Machine-learning estimates, not calculations

{"formula": "α-Al2O3", "case": "complex of a P_Al substitution and an extra, interstitial chromium atom", "xc": "ML-estimated HSE06", "binding energy of the pair in charge state -1 [eV]": 2.65}
{"formula": "3C-SiC", "sg": "F-43m", "case": "Ag-on-C substitution paired with Cl on the C sublattice at nearest-neighbour distance", "xc": "ML-predicted HSE06", "neutral complex dissociation energy [eV]": 3.9}